Learned estimates of DFT results for possibly hypothetical materials (not calculations):

- AgC2 (Immm, no. 71): ML-r2SCAN+rVV10 cohesion energy 5.69 eV/atom